Surrogate-model predictions for materials that may not exist (not simulated directly):

K2TiS3 (space group P21/m), S vacancy by an ML model of the study of a defect (r²SCAN+rVV10, against HSE06's band edges) (remark: further charges may be stable) => defect's formation energy in mid-gap, under the growth that favours it 0.76 eV
GaSb (001)–Rh3Te2 interface by ML-r²SCAN with HSE06 band edges (remark: this method failed a lab check) => electron barrier 0.50 eV
ScAs3S6 (space group P3, no. 143) by ML-hybrid DFT (HSE06) => predicted band gap 1.89 eV
Cu2InGaTe2Se2 (space group C2, no. 5), H-for-Te substitution, in the growth that favours it most by ML-r²SCAN+rVV10 with HSE06 band edges (remark: further charges may be stable) => formation energy with Fermi level in mid gap 1.86 eV
interface of Al0.75Ga0.25As0.625Sb0.375 with GaP0.5As0.5, strained to InP (001) by ML-HSE06 with spin–orbit coupling (remark: this method failed a lab check) => electron barrier from the first layer into the second -0.45 eV
Ca2HfZrO6 (space group P2_1/c, no. 14) by ML-DFT (r2SCAN) => shear modulus 97 GPa
CrCuP2S6 (2L) by ML-r²SCAN+rVV10 (remark: this method failed a lab check) => work of separation 0.268 J/m²
MgGaSbS (space group R3m, no. 160), neutral vacancy on the S sublattice, S-rich by ML-DFT (r2SCAN) => formation energy 4.29 eV
Ag7Pd2Au7 (space group R-3m, no. 166) by ML-DFT (r2SCAN) => formation energy -0.08 eV per atom
Sc3ZnIn3 (space group Imm2, no. 44) by ML-DFT (r2SCAN) => predicted band gap 0.00 eV
Cr2SnO5 (space group Pnma, no. 62) by ML-r²SCANh => formation energy -2.15 eV per atom
interface of Bi0.5La0.5ScO3 with BaTiO3, strained to PrScO3 (001) by an ML model of a dielectric-dependent hybrid with spin–orbit coupling (remark: this method failed a lab check) => electron barrier from the first layer into the second -1.31 eV
manganese tetrafluoride (space group Pnma, no. 62) by ML-r²SCAN+U+rVV10 => hole mass 13.7 m_e
orthorhombic Cu3Al (100)/rhombohedral Sb2Te3 (0001) contact by ML-r²SCAN+rVV10 with HSE06 band edges (remark: this method failed a lab check) => electron barrier -0.21 eV
aluminum (space group P6_3/mmc, no. 194), dilute Mn impurity by ML-DFT (r2SCAN) => heat of solution from its element -0.52 eV
Rb4V2O3S4 (space group Pnma, no. 62) by ML-r²SCAN+rVV10 => mean electron effective mass 5.9 electron masses